Estimates, from a fitted model

Columns: ML-estimated bulk modulus [GPa]; ML-estimated enthalpy of formation [eV/atom]
MgCa2TeO6 is 142 -2.66
Er3S is 67 -1.07
SrCu2P2O8 is 64 -2.29
NiTi3 is 125 -0.25
Ca4SbAsS is 46.9 -1.55
Ru3Si0.1P0.9 is 275 -0.32
NbDyCa2O6 is 144 -3.42
NbLiTeO6 is 112 -2.06
Ba0.42Ni4Sb5.9Sn6.1 is 86 -0.27
Fe4EuKSb4 is 42.3 -0.34
Cu1.17Ba0.75O0.78N0.3 is 73 -1.26
In6Cr3Sr3Te3O16 is 93 -2.05
BaS0.95Se0.05 is 46.9 -2.40
S7Sn3Ti2 is 34.9 -0.96
CrO2Sr is 108 -2.59
Y3AlSi is 68 -0.67